Calculated results with some random noise added

## ferroelectric orthorhombic hafnium dioxide, C-H pair (C_O–H_i)
approximate HSE06 results
association energy (positive if bound) for (C_O–H_i)^+1 formed from C_O^0 + H_i^+1: 1.92 eV